A fitted model's guesses for known or invented materials (not first-principles results)

Calculations on the CaInAlS4 (110) surface in I-4, No. 82 with ML-RPBE yield an adsorption energy of CO calculated with the RPBE functional of -0.34 eV.